Learned estimates of DFT results:

BiScTe3 (R3m), gold on the scandium site by ML-HSE06 (remark: further charges may be stable) → E(+/0) - E_VBM 0.01 eV